Estimates, from a fitted model

Columns: ML-estimated volume per atom [Å³]; ML-estimated Debye temperature [K]
RuGd₃: 27.1 174
F₅RbTb: 15.61 226
Pt₄Ca₃: 20.5 234
MgRe2H2O9: 13.79 276
BMoO4Cl: 14.49 337
Ba₀.₂₅Ca₀.₇₅ZrO₃: 13.46 574
La₂Pr₂Si: 31.9 187
KLi₃SiO₄ (I4₁/a): 11.22 573
CaH13N3Br2: 11.52 291
CeNi3O2Cl6: 19.89 224
Na2ZrF2(SeO3)2: 14.40 320
ZnHOCl: 14.73 271
Mo₂GdSmO₈: 13.64 386
YSr₂B₃O₈: 12.39 476
Cu2Ge3Rh: 14.92 323
PtBr₄: 28.3 126